Estimates, from a fitted model

For each compound: ML-estimated melting temperature [K]; ML-estimated enthalpy of formation [eV/atom]; ML-estimated mean atomic volume [Å³]; ML-estimated bulk modulus [GPa]; ML-estimated total thermal conductivity [W m⁻¹ K⁻¹]
MgMn₂: 1362 0.00 15.19 84 10.8
Br₈PrRb₅: 941 -2.12 39.5 13.4 0.51
SeI₃: 370 0.00 39.2 8.8 0.70
dicesium selenide: 919 -1.32 44.1 13.8 0.78
dialuminum monoxide: 1473 -1.67 12.81 113 32.4
germanous chloride: 415 -0.91 26.0 19.2 1.57
Ta₄S₉ [P2₁/c, no. 14]: 1634 -1.13 19.59 49.4 8.3
MgZn₃AgCl₉: 617 -1.47 24.3 22.3 0.76
RbLiI2: 748 -1.56 38.3 13.3 0.75
Y26Bi9Ru8: 1468 -0.67 26.2 68 1.37
Ta₁.₀₃Se₁.₈S₀.₂: 1589 -0.93 21.5 51 3.70
CuFe₂ISe₃: 994 -0.37 23.4 29.4 2.18
Rh₂CoGe: 1457 -0.35 13.11 226 23.6
niobium dinitride: 2021 -0.73 9.64 337 31.4
IrRuSe₄: 1505 -0.49 18.12 145 5.1
KLi₂Sb: 1066 -0.64 25.6 21.3 2.96